compound & space group & functional & result \\
\hline
Eu2SrSi2O7 & P1 & ML-r2SCAN shifted to the HSE06 gap & direct absorption at 589 nm 0.0 per μm \\
tetragonal Nb8 Re1 & I4/mmm & ML-r2SCAN meta-GGA & cohesive energy with spin-orbit coupling 6.54 eV/atom \\
monoclinic In3 La4 S12 Sb2 Tl3 & P2$_{1}$/c & ML-r2SCAN shifted to the HSE06 gap & efficiency of an ideal solar cell 0.5 μm thick by direct absorption 21.0 % \\
orthorhombic Co1 Ni1 Zr4 & Cmmm & ML-r2SCAN meta-GGA & width of hyperbolic range 0.000 eV \\